Rough figures, taken from calculations and perturbed at random

Calculations on the lithium–vacancy complex (Li_Al–V_N) in AlN (aluminum nitride) with approximate HSE06 yield an E_bind for Li_Al²⁻ + V_N⁰ ⇌ (Li_Al–V_N)²⁻ (energy cost of separating the pair) of 0.87 eV.
With approximate HSE06, we obtain for a vacancy of Si next to interstitial Li in α-quartz SiO2 [P3221] (remark: the host may rearrange around v_Si–Li_i(0)) an E_bind for neutral pair from neutral constituents (energy cost of separating the pair) of 5.87 eV.
With approximate HSE06, we obtain for the arsenic–beryllium complex (As_Ga–Be_Ga) in GaAs (gallium arsenide) an E_bind for As_Ga²⁺ + Be_Ga⁻ ⇌ (As_Ga–Be_Ga)⁺ (energy cost of separating the pair) of 0.67 eV.
With approximate HSE06, we obtain for the yttrium–yttrium complex (Y_Ca–Y_Ca) in alpha-calcium fluoride (remark: the host may rearrange around Y_Ca–Y_Ca(-2); the host may rearrange around Y_Ca(-1)) an E_bind for Y_Ca⁻ + Y_Ca⁻ ⇌ (Y_Ca–Y_Ca)²⁻ (energy cost of separating the pair) of 0.57 eV.
With approximate HSE06, we obtain for the arsenic–sulfur complex (As_Ge–S_Ge) in Ge (germanium) an E_bind for As_Ge⁺ + S_Ge⁰ ⇌ (As_Ge–S_Ge)⁺ (energy cost of separating the pair) of 1.45 eV.
With approximate HSE06, we obtain for diffusion of aluminum-site iron via aluminum vacancies in AlAs (aluminum arsenide) (q=-3, unpaired electrons: 5) a migration barrier in all three dimensions of 1.62 eV.
Calculations on Mg migration by the vacancy mechanism in HfO2 [Pca21] (polar orthorhombic, on Hf's site, paired with a vacancy of Hf, charge -6) with approximate r2SCAN (remark: The guest and the vacancy have formal charges of one sign, so they may repel, and be kept together only by the definition) yield a ΔEm ([0 0 1] direction) of 2.55 eV.
Calculations on Sc on Ti's site next to Sc on Ti's site in tetragonal SrTiO3 [I4/mcm] with approximate HSE06 (remark: sensitive to the host's soft mode; the perfect host can distort, which the reference lacks) yield an E_bind for neutral pair from neutral constituents (energy cost of separating the pair) of 0.2 eV.